According to ML-r2SCAN with HSE06 band edges, F incorporated on the O sublattice (F_O) in LuBiO₃ in C2/c, monoclinic (remark: further charges may be stable) has a transition level above valence band (+1/0) of 3.3 eV. According to ML-r2SCAN with HSE06 band edges, a Mn vacancy (V_Mn) in Sr₄Mg₂MnGe₆O₂₀ in C2/c, monoclinic (remark: further charges may be stable) has a transition level above valence band (+1/0) of 1.3 eV. At the ML-r2SCAN with HSE06 band edges level, a S vacancy (V_S) in Be₅Te₃S₂ in I4̄m2, tetragonal (remark: further charges may be stable) shows a transition level above valence band (+1/0) of 1.5 eV. According to ML-r2SCAN+rVV10 with HSE06 band edges, a Sb-on-Se antisite (Sb_Se) in SiGeSb₄Se₁₄ in Pm, monoclinic (remark: further charges may be stable) has a transition level above valence band (+1/0) of 0.6 eV. According to ML-r2SCAN with HSE06 band edges, S incorporated on the Si sublattice (S_Si) in SiP₂O₇ in P6₃/m, hexagonal (remark: further charges may be stable) has a transition level above valence band (+1/0) of 2.2 eV. At the ML-HSE06 level, F incorporated on the O sublattice (F_O) in C₁₀H₁₂Br₂O₄ in P2₁/c, monoclinic (remark: further charges may be stable) shows a transition level above valence band (+1/0) of 1.9 eV. According to ML-HSE06, Ge on Al's site in Al2SiO5 in Pnma (remark: further charges may be stable) has a transition level above valence band (+1/0) of 5.0 eV. According to ML-HSE06, a Si vacancy (V_Si) in SiTe₃ in Cc, monoclinic (remark: further charges may be stable) has a transition level above valence band (+1/0) of 0.3 eV. According to ML-HSE06, Co on Zn's site in BeZnSn2As4 in I-4 (remark: further charges may be stable) has a transition level above valence band (+1/0) of 0.0 eV. According to ML-r2SCAN+rVV10 with HSE06 band edges, a Na-on-Cs antisite (Na_Cs) in CsNaTe in P4/nmm, tetragonal (remark: further charges may be stable) has a transition level above valence band (+1/0) of 0.2 eV. According to ML-DD-RSH-CAM, interstitial Bi in Bi4V2O11 in Imm2 (remark: further charges may be stable) has a transition level above valence band (+1/0) of 2.8 eV. According to ML-HSE06, a S-on-Cd antisite (S_Cd) in Cd₃BaS₄ in I4̄2m, tetragonal (remark: further charges may be stable) has a transition level above valence band (+1/0) of 0.7 eV. At the ML-HSE06 level, Nb on Zr's site in Zr3N4 in I-43d (remark: further charges may be stable) shows a transition level above valence band (+1/0) of 1.6 eV. According to ML-r2SCAN+rVV10 with HSE06 band edges, P incorporated on the Cr sublattice (P_Cr) in CrO₃ in Ama2, orthorhombic (remark: further charges may be stable) has a transition level above valence band (+1/0) of 1.4 eV. According to ML-HSE06, Cr on Y's site in YVO4 in I41/a (remark: further charges may be stable) has a transition level above valence band (+1/0) of 0.9 eV. At the ML-HSE06 level, interstitial Ni in LiNi3O6 in C2/m (remark: further charges may be stable) shows a transition level above valence band (+1/0) of 1.8 eV. At the ML-HSE06 level, Ni on Co's site in Sr2CoO4 in C2/c (remark: further charges may be stable) shows a transition level above valence band (+1/0) of 0.6 eV. At the ML-r2SCAN with HSE06 band edges level, Mg incorporated on the Cu sublattice (Mg_Cu) in Cu₂CdSiTeSe₃ in Cm, monoclinic (remark: further charges may be stable) shows a transition level above valence band (+1/0) of 1.3 eV. According to ML-DD-RSH-CAM, B incorporated on the Si sublattice (B_Si) in Zn₂SnSiN₄ in I4̄, tetragonal (remark: further charges may be stable) has a transition level above valence band (+1/0) of 0.8 eV. At the ML-DD-RSH-CAM level, an O vacancy (V_O) in K₂SnO₃ in I2₁2₁2₁, orthorhombic (remark: further charges may be stable) shows a transition level above valence band (+1/0) of 3.6 eV. According to ML-DD-RSH-CAM, the H interstitial (Hᵢ) in KPO₃ in P2₁/c, monoclinic (remark: further charges may be stable) has a transition level above valence band (+1/0) of 6.9 eV. According to ML-HSE06, a native Ca interstitial (Caᵢ) in Ca₅OTe₄ in C2/m, monoclinic (remark: further charges may be stable) has a transition level above valence band (+1/0) of 2.4 eV. At the ML-r2SCAN with HSE06 band edges level, S on F's site in Ba2ZnF6 in I4/mmm (remark: further charges may be stable) shows a transition level above valence band (+1/0) of 2.1 eV. According to ML-r2SCAN with HSE06 band edges, a U vacancy (V_U) in Na₂UNpN₄ in P2/m, monoclinic (remark: further charges may be stable) has a transition level above valence band (+1/0) of 1.0 eV.